Values estimated by a neural network (not first-principles results):

At the ML-r²SCAN level, Ga3Zn5 [P4/mmm] shows a position of the reflectivity dip of 577 nm. According to ML-r²SCAN, Ta4WSe2 [I4/mmm] has an interband part of Im ε(ω) at a photon energy of 0.75 eV of 36. According to ML-r²SCAN, BaCa2Zn [P4mm] has a plasmonic FOM (−Re ε/Im ε) at 633 nm of 1.3. According to ML-HSE, a Li dopant on a Zn site in ZnMnN2 [P63/mmc] (remark: further charges may be stable) has a (0/1−) CTL below the CBM of 1.4 eV. According to ML-r²SCAN, Pd4Pt3In [C2/m] has an electrical resistivity times electron mean free path (ρ·λ) for transport along the best axis of 9 ×10⁻¹⁶ Ω m². At the ML-r2SCAN+rVV10 with HSE06 band edges level, trigonal PtSe2(0001)/hexagonal BaNiO3(10-10) (remark: this method failed a lab check) shows a p-type Schottky barrier height of 1.4 eV. According to ML-r²SCAN, Ba5Mg4Ga4 [P21212] has a light transmittance τ_v of a 10 nm layer of 28 %. According to ML-r²SCAN, Na2CdPdF8 [Cmmm] has a r2SCAN band gap before spin-orbit correction of 2.1 eV. According to ML-r²SCAN, La2CrNiC [P63/mmc] has a reflectance at 633 nm of 53 %. At the ML-r²SCAN level, ScPd3In2 [P4/mmm] shows a L* (CIELAB colour) of 75. At the ML-r²SCAN level, Ba3Ir4Al2 [C2/m] shows an interband part of Im ε(ω) at a photon energy of 1.25 eV of 20. According to ML-HSE06 + SOC, In0.625Ga0.375P/In0.6875Ga0.3125As0.3125P0.6875 on Al0.4375Ga0.5625As(110) has an estimated energy gap of the first layer of 1.8 eV. At the ML-r²SCAN level, Mg5CoSi4Ir2Pd [P-1] shows a smallest principal value of unscreened ħω_p of 2.6 eV. At the ML-HSE level, Si15H17NO [P21] shows an estimated minimum direct band gap of 3.1 eV. According to ML-r2SCAN+rVV10, MoSeO [Pc] (at 300 K) has a median lifetime of the phonons responsible for heat conduction of 26 ps. At the ML-r²SCAN level, ZrGa3Te3I4Br [P21/m] shows an elastic modulus of 19 GPa. At the ML-r2SCAN+rVV10 level, La2Te2O [C2/m] shows a F_vib(100 K) of 20 meV per atom. According to ML-HSE06 + SOC, the Cd0.125Zn0.875Se/Zn0.8125Cd0.0625Mg0.125Se heterojunction on GaAs(110) has an estimated energy gap of the second layer of 2.3 eV. At the ML-r2SCAN+rVV10 level, a film of orthorhombic CrB(010) on hexagonal WB2(0001) shows a work function difference (film minus the substrate) of -0.6 eV. At the ML-r2SCAN+rVV10 level, a film of cubic TaRuSb(110) on tetragonal Pr2O2Te(102) shows a minimum distance across the interface d_min of 1.9 Å. According to ML-r²SCAN, KY2W2O5Se2 [P4/mmm] has a Debye temperature T_D of 329 K. At the ML-r2SCAN shifted to the HSE06 gap level, Na6ZnF8 [C222] shows an Abbe value of 99. According to ML-r2SCAN+U, Li2FeF4 [Pna21] has a c_V(298 K) of 1.0 J/g·K. At the ML-r²SCAN level, Hf2Fe4Al3C3 [C2/c] shows a Drude plasma energy (maximum over directions) of 1.9 eV.